Estimated by a model fitted to DFT

hexagonal ThNi2(0001) on a cubic BeSe(100) substrate; estimated r2SCAN+rVV10 (remark: this method failed a lab check: work of separation); W_sep 1.87 J/m^2
trigonal Ta2C(10-10) on a cubic Ag(110) substrate; estimated r2SCAN+rVV10; W_sep 3.06 J/m^2
Pm-3m LaSn3(100) on Pnma MoO3(100); estimated r2SCAN+rVV10 (remark: this method failed a lab check: work of separation); W_sep 2.14 J/m^2
Tl(0001) deposited on ZrN(110); estimated r2SCAN+rVV10 (remark: this method has passed no lab check, and failed one on pairs that react); W_sep 1.64 J/m^2
tetragonal AgYTe2(100) on an orthorhombic InBr(010) substrate; estimated r2SCAN+rVV10; W_sep 0.26 J/m^2
I4/mmm MoSi2(101) on P63/mmc Lu(10-10); estimated r2SCAN+rVV10; W_sep 3.53 J/m^2
tetragonal WSi2(001) on a cubic Bi2Ir2O7(100) substrate; estimated r2SCAN+rVV10; W_sep 2.43 J/m^2
cubic OsSi(100) on a rhombohedral AgScO2(01-12) substrate; estimated r2SCAN+rVV10; W_sep 1.99 J/m^2
Pm-3m ZrRu(100) on Pbcn Mo2C(010); estimated r2SCAN+rVV10; W_sep 4.63 J/m^2
hexagonal V2AlC(0001) on an orthorhombic Au2O3(110) substrate; estimated r2SCAN+rVV10 (remark: this method failed a lab check: work of separation); W_sep 6.63 J/m^2
cubic PrMg(110) on a rhombohedral NaTmS2(10-14) substrate; estimated r2SCAN+rVV10 (remark: this method failed a lab check: work of separation); W_sep 1.32 J/m^2
orthorhombic YGe(001) on a hexagonal MnSb(10-11) substrate; estimated r2SCAN+rVV10; W_sep 1.82 J/m^2
hexagonal NbSe2(0001) on a rhombohedral RbTmO2(0001) substrate; estimated r2SCAN+rVV10 (remark: this method failed a lab check: work of separation); W_sep 0.51 J/m^2
cubic InP(110) on an orthorhombic K2S3(100) substrate; estimated r2SCAN+rVV10; W_sep 0.68 J/m^2
hexagonal Cd(0001) on a cubic Ta(110) substrate; estimated r2SCAN+rVV10; W_sep 2.72 J/m^2
cubic Fe3Al(110) on an orthorhombic CuTe(001) substrate; estimated r2SCAN+rVV10; W_sep 1.32 J/m^2